Q: What does ML-r²SCAN+rVV10 give for Ni₃Sn₄(001) on a lead sulfide (110) substrate (remark: this method failed a lab check)?
A: The interfacial work of separation is 0.95 J/m^2.

Task: estimate the ML-r²SCAN+rVV10 with HSE06 band edges result for P2/c YTaO4(001) on P63/mmc MoTe2(0001).
Answer: barrier height for holes going from YTaO₄ to MoTe₂ -3.32 eV

Task: estimate the ML-r2SCAN meta-GGA result for the (001) surface of Nb4NiRh4 [I4/mmm].
Answer: vacuum work function 4.36 eV

Task: estimate the ML model of a dielectric-dependent hybrid + SOC result for the β-Al₀.₇₅In₀.₅Ga₀.₇₅O₃/β-AlInₓGa₁₋ₓO₃ (x = 0.25) interface, strained to β-Ga₂O₃ (−201) (remark: this method failed a lab check).
Answer: barrier height for electrons going from β-Al₀.₇₅In₀.₅Ga₀.₇₅O₃ to β-AlIn₀.₂₅Ga₀.₇₅O₃ 0.43 eV